Ta2AlC/BeTe (001) Schottky junction / ML-r²SCAN with HSE06 band edges (remark: this method failed a lab check) / electron barrier: 1.73 eV
CuMg2GaS4 in Cm, monoclinic / ML-r²SCAN+rVV10 / hole mass: 1.21 m_e
GaO in P6_3/mmc, hexagonal, N dopant on an O site / ML-r²SCAN+rVV10 with HSE06 band edges (remark: further charges may be stable) / transition level above valence band (+1/0): 0.03 eV
(0001)-oriented Fe2Sc4O9 surface in P-3c1, trigonal / ML-r²SCAN / surface energy: 1.40 J/m2
K2CaZnCl6 in P-42_1c, tetragonal / ML-r²SCAN / electronic permittivity by r2SCAN: 2.65
BaCuAuO4 in C2/m, monoclinic, Ba vacancy hopping, ion charge: 3, path: the easiest / ML-r²SCAN on a learned potential's paths / migration barrier: 1.54 eV
a-SiO2/a-HfO2 heterostructure with a ternary oxide interlayer of 50 cation% Al and 50 cation% Ti at a cation sheet density of 3.6×10¹⁴ cm⁻² / ML-r²SCAN (remark: a learned potential made the glass; this method failed a lab check; the HfO2 is largely crystalline) / threshold shift: 0.081 V
Na3Cl in P4/mmm / ML-r²SCAN+rVV10 / bulk modulus: 12.1 GPa
ZrSiS–InSe monolayer interface / ML-r²SCAN+rVV10 / unrelaxed work of separation: 0.30 J/m²
amorphous Si84Ti16 oxynitride with 14% N / ML-r²SCAN (remark: a learned potential made the glass) / formation energy: -2.62 eV/atom
Na3Sr4LiSb4 in R-3m, rhombohedral / ML-r²SCAN+rVV10 / mean lattice thermal conductivity with one isotope of each element at 300 K by the Boltzmann equation in r2SCAN: 1.60 W/(m K)
(211)-oriented FeOsSc2P surface in Pbcn, orthorhombic / ML-r²SCAN / surface energy: 1.73 J/m2
La2Si2O7 (001) covered by HfGeO4 (001) / ML-r²SCAN+rVV10 (remark: this method failed a lab check) / work of separation: 1.30 J/m²
Mg2TaNi3Sb3 in Cc, monoclinic / ML-r²SCAN / bulk modulus: 113 GPa
Mg3BN3 in P4/mmm, tetragonal, vacant N site / ML-HSE (remark: further charges may be stable) / transition level above valence band (+1/0): 1.18 eV
LuCuS2 in P3m1, trigonal / ML-r²SCAN / electronic permittivity by r2SCAN: 7.67
Tl (0001)/KBr (001) interface / ML-r²SCAN+rVV10 with HSE06 band edges / electron barrier: 2.12 eV
amorphous SiO2/HfO2 with a mixed-oxide dipole layer (50% Ce, 50% Bi) / ML-r²SCAN (remark: a learned potential made the glass; this method failed a lab check; the HfO2 is largely crystalline) / threshold shift: -0.594 V
Pm-3m NbO(100) on P6322 BaAl2O4(0001) / ML-r²SCAN+rVV10 with HSE06 band edges (remark: this method failed a lab check) / electron barrier: 0.96 eV
Sr4RhO6 in R-3c, rhombohedral / ML-r²SCAN+rVV10 / bulk modulus: 111 GPa
In4Ga4Se9S3 in Pnma, orthorhombic / ML-r²SCAN and r²SCAN+rVV10 / electronic permittivity: 6.72
BaTi0.5Ge0.5O3/KTaO3 on GdGaO3(001) / an ML model of a dielectric-dependent hybrid with spin–orbit coupling (remark: this method failed a lab check) / hole barrier from the first layer into the second: 0.36 eV
Ca6TeP4Pd2Pb in Pc, monoclinic / ML-r²SCAN / hole mass: 0.47 m_e
ZnIn11Mo12O48 in P1, triclinic / ML-r²SCANh / estimated band gap: 1.51 eV